- Mn16Be8AlSi23 (P4mm): ML-PBEsol bulk modulus B 217 GPa
- V6WRu (Amm2): ML-r2SCAN bulk modulus B 227 GPa